Machine-learning estimates, not calculations

| Crystal | Symmetry | Case | Functional | Remark | Result |
|---|---|---|---|---|---|
| monoclinic HfO2 | P21/c | Co interstitial paired with Sn occupying one Hf site at nearest-neighbour distance | estimated HSE06 | - | defect-pair binding energy for Sn_Hf(0) + Co_i(+2) → Sn_Hf–Co_i(+2) 0.13 eV |
| α-Al2O3 | R-3c | F_O-Li_Al pair | ML-estimated HSE06 | shallow levels aren't counted | ε(+2/+1) − E_V 0.31 eV |
| monoclinic ZrO2 | - | complex of Nb replacing a Zr atom and a Sb_Zr substitution | surrogate HSE06 | - | binding energy (positive if they attract) (Fermi level at mid-gap) -0.05 eV |
| SiC | - | La_Si-V_Si pair, q = +3, 4H | ML-estimated r2SCAN | - | kinetic barrier to long-range diffusion 4.82 eV |